Surrogate-model predictions

ML-predicted r²SCAN+rVV10 run on P63/mmc Lu(10-10) on Pm-3m TaIr3(100) finished: interface separation energy = 5.38 J/m2
ML-predicted r²SCAN+rVV10 run on rhombohedral Sb(0001) covered by hexagonal HfB₂(10-11) finished: interface separation energy = 1.18 J/m2
ML-predicted r²SCAN+rVV10 run on CoAl(110) on top of OsB₂(110) (remark: this method has passed no lab check, and failed one on pairs that react) finished: work of interfacial separation per unit area = 4.09 J/m2
ML-predicted r²SCAN+rVV10 run on Tl(0001) on top of MgF₂(100) (remark: this method failed a lab check: a work of adhesion's change between two substrates) finished: work of interfacial separation per unit area = 0.29 J/m2
ML-predicted r²SCAN+rVV10 run on P21212 Pd7Se4(100) on Pm-3m CsPbF3(100) (remark: this method failed a lab check: work of separation) finished: interface separation energy = 0.67 J/m2
ML-predicted r²SCAN+rVV10 run on rhombohedral Ca₂AsI(0001) covered by cubic RuAl(100) (remark: this method failed a lab check: work of separation) finished: interface separation energy = 1.01 J/m2
ML-predicted r²SCAN+rVV10 run on tetragonal V₃B₂(201) covered by cubic LaCd(100) finished: interface separation energy = 2.74 J/m2
ML-predicted r²SCAN+rVV10 run on orthorhombic OsSb₂(101) covered by cubic RhSi(100) (remark: this method failed a lab check: work of separation) finished: interface separation energy = 2.35 J/m2
ML-predicted r²SCAN+rVV10 run on orthorhombic CrB₄(001) covered by hexagonal La(0001) finished: interface separation energy = 3.29 J/m2
ML-predicted r²SCAN+rVV10 run on cubic Na₂S(111) covered by hexagonal TiB₂(10-11) (remark: this method failed a lab check: work of separation) finished: interface separation energy = 0.7 J/m2
ML-predicted r²SCAN+rVV10 run on rhombohedral NaLuS₂(0001) covered by hexagonal NiAs(10-11) (remark: this method failed a lab check: work of separation) finished: interface separation energy = 0.69 J/m2
ML-predicted r²SCAN+rVV10 run on cubic ScAl₃(110) covered by orthorhombic Ni₂Si(101) finished: interface separation energy = 3.44 J/m2
ML-predicted r²SCAN+rVV10 run on rhombohedral TeO₃(0001) covered by hexagonal V₂AlC(0001) (remark: this method failed a lab check: work of separation) finished: interface separation energy = 9.19 J/m2
ML-predicted r²SCAN+rVV10 run on orthorhombic CsPbBr₃(010) covered by tetragonal Mo₂N(100) (remark: this method failed a lab check: work of separation) finished: interface separation energy = 0.94 J/m2
ML-predicted r²SCAN+rVV10 run on monoclinic NbSe₃(001) covered by W(110) (Im-3m) finished: interface separation energy = 2.61 J/m2
ML-predicted r²SCAN+rVV10 run on Fm-3m Au(111) on Fmmm Cs2P3(100) (remark: this method failed a lab check: work of separation) finished: interface separation energy = 0.79 J/m2
ML-predicted r²SCAN+rVV10 run on orthorhombic Cu₂ZnSiS₄(010) covered by orthorhombic TiB(101) (remark: this method failed a lab check: work of separation) finished: interface separation energy = 2.52 J/m2
ML-predicted r²SCAN+rVV10 run on monoclinic Ga₂O₃(100) covered by orthorhombic ScSi(010) (remark: this method failed a lab check: work of separation) finished: interface separation energy = 1.25 J/m2
ML-predicted r²SCAN+rVV10 run on Fm-3m Rh(100) on F-43m AlP(110) (remark: this method failed a lab check: work of separation) finished: interface separation energy = 3.67 J/m2
ML-predicted r²SCAN+rVV10 run on orthorhombic GeSe(100) covered by tetragonal Hf₃Ge₂(111) (remark: this method failed a lab check: work of separation) finished: interface separation energy = 1.97 J/m2
ML-predicted r²SCAN+rVV10 run on cubic GaSb(110) covered by rhombohedral CuInO₂(01-12) finished: interface separation energy = 0.95 J/m2
ML-predicted r²SCAN+rVV10 run on cubic RuSi(110) covered by tetragonal CuGaTe₂(110) finished: interface separation energy = 1.58 J/m2
ML-predicted r²SCAN+rVV10 run on cubic MgO(100) covered by cubic LuIr₂(110) (remark: this method failed a lab check: work of separation) finished: interface separation energy = 1.32 J/m2
ML-predicted r²SCAN+rVV10 run on cubic BeSe(110) covered by tetragonal ZrO₂(001) finished: interface separation energy = 1.51 J/m2
ML-predicted r²SCAN+rVV10 run on cubic HfO₂(111) covered by trigonal Mg₃Nb₆O₁₁(0001) finished: interface separation energy = 1.39 J/m2
ML-predicted r²SCAN+rVV10 run on hexagonal Zn(0001) covered by cubic LiTl(110) finished: interface separation energy = 1.09 J/m2
ML-predicted r²SCAN+rVV10 run on rhombohedral MgCN₂(01-12) covered by tetragonal LiOH(001) finished: interface separation energy = 0.34 J/m2
ML-predicted r²SCAN+rVV10 run on cubic Cu(111) covered by tetragonal La₂BiO₂(101) finished: interface separation energy = 1.59 J/m2
ML-predicted r²SCAN+rVV10 run on cubic InSb(111)B covered by hexagonal Ni₃N(0001) (remark: this method failed a lab check: work of separation) finished: interface separation energy = 2.63 J/m2
ML-predicted r²SCAN+rVV10 run on cubic PtAl(110) covered by tetragonal Ti₅Si₄(001) finished: interface separation energy = 3.52 J/m2
ML-predicted r²SCAN+rVV10 run on cubic Nb₃Au(111) covered by rhombohedral Y₂C(0001) finished: interface separation energy = 2.72 J/m2
ML-predicted r²SCAN+rVV10 run on I4/mmm ZrH2(112) on P42/nmc Nb4O5(100) finished: interface separation energy = 4.05 J/m2